At the ML-RPBE level, the Hf4FeAl3 (001) surface in P4/mmm, No. 123 shows an adsorption energy of N by RPBE of -2.64 eV. According to ML-r2SCAN, a-HfO2 covered by CaLa (remark: a learned potential made the glass) has a unrelaxed work of separation of 2.99 J/m². According to ML-r2SCAN, glassy aluminum silicon lanthanum oxynitride (Si/(Al+Si+La) = 0.36, La/(Al+Si+La) = 0.09, N/(N+O) = 0.4) (remark: a learned potential made the glass) has a formation energy of -2.32 eV/atom. At the ML-r2SCAN level, the SrAgAl4 (130) surface in Cmcm, No. 63 shows a surface energy of 0.84 J/m². According to ML-r2SCAN, Nb4VW5 in P4/mmm, No. 123 (remark: without LO-TO splitting) has a top optical phonon of 272 cm⁻¹. At the ML-r2SCAN level, Zr7NbVZn3In6Bi2 in I4/mcm shows an energy of formation of -0.35 eV per atom. According to ML-r2SCAN, the Mg3B2N4 (111) surface in Ccce, No. 68 has a surface energy of 1.06 J/m². According to ML-r2SCAN, the Ti9ReOs2Pt3 (001) surface in I4mm, No. 107 has a surface energy of 2.14 J/m².